Estimates, from a fitted model

Columns: ML-estimated direct gap [electronvolts]; ML-estimated high-frequency dielectric constant
LiSnAs: 0.81 12.8
Cu3O4P: 1.99 4.11
rhombohedral In0.02Ga0.98N (R3m, No. 160): 3.33 5.1
As0.98Ag3P0.02Se3: 1.62 8.7
Sn0.96In0.04S: 1.26 13.6
Li9SmN4: 2.86 4.96
Li3TmAs2: 1.78 9.6
rubidium monophosphide: 1.60 5.6
Ag7P3NiO12: 2.37 3.65
CdLi2GeSe4: 2.75 5.4
Ca2CrBiO6: 1.99 4.13
GdZn3As3: 1.00 14.2
Ba0.36Sr0.64TiO3: 3.74 5.3
H15W3N3Cl4O3: 4.42 3.15
Ge0.17Sn0.83S: 1.36 11.7
SrIn2Se4: 2.66 6.0
MgSn3P3: 0.94 15.2
Mg3Ag2Sn2Se8: 1.75 6.8
MnAl2GeS6: 2.98 5.1
cubic AgBiBr4 (Fd-3m, No. 227): 2.77 5.3
BaTmAgSe3: 2.38 6.4
Sr4As2P6Se3O30: 5.71 2.92
Cs2AgBiBr1.15I4.85: 2.07 5.4
NaLa2CrO5: 3.29 4.24